Calculated results with some random noise added

formula & space group & system & functional & remark & complex binding energy (positive if bound) for Fermi level at the host's own trapped hole's level [eV] \\
\hline
monoclinic HfO2 & P21/c & N on O's site next to N on O's site & approximate HSE06 hybrid DFT & N_O–N_O(+6) may not be converged; the host may rearrange around N_O(+6); N_O(+6) may not be converged & -2.24 \\